Machine-learning estimates, not calculations

4H-silicon carbide [P63mc], diffusion of the N_Si-Va_Si complex, charge state 0 by ML-estimated r2SCAN → migration barrier 6.45 eV
ZnS [F-43m], Pt migration by the interstitial mechanism, zinc-blende, charge +1 by ML-estimated HSE06 → migration barrier 0.48 eV
ZnTe [F-43m], Be migration by the interstitial mechanism, zinc-blende, charge +2 by ML-predicted r2SCAN → migration barrier 0.55 eV
zinc-blende gallium(III) phosphide [F-43m], vanadium interstitial migration, charge state +1 by ML-r2SCAN → migration barrier 1.03 eV
bulk 2H-tungsten diselenide [P63/mmc], boron interstitial migration, charge state +1 by ML-predicted r2SCAN → migration barrier 1.06 eV
ordered ferroelectric HZO [Pc], tellurium interstitial migration, charge state +2 by ML-estimated HSE06 → migration barrier 1.69 eV
θ-aluminum oxide [C2/m], molybdenum interstitial migration, charge state +3 by surrogate r2SCAN → migration barrier 1.6 eV
diamond-cubic carbon [Fd-3m], bromine interstitial migration, charge state 0 by ML-r2SCAN → migration barrier 4.98 eV
rock-salt titanium mononitride [Fm-3m], diffusion of the Sn_N-Va_N complex by surrogate r2SCAN → migration barrier 4.07 eV
ZnSe [F-43m], Si migration by the vacancy mechanism, zinc-blende, on Se's site, paired with a vacancy of Se, charge 0 by ML-r2SCAN → migration barrier 1.89 eV
InGaAs2 [P-4m2], Ti migration by the interstitial mechanism, ordered zinc-blende, charge +1 by ML-predicted r2SCAN → migration barrier 0.95 eV
CaF2 [Fm-3m], Re migration by the interstitial mechanism, fluorite-type, charge +1 by surrogate HSE06 → migration barrier 1.94 eV